A fitted model's guesses

We ran ML-r2SCAN on a learned potential's paths on interstitial Zr diffusion in Zr3SiC2 in #194 (path: the easiest) and found that its migration barrier is 1.42 eV.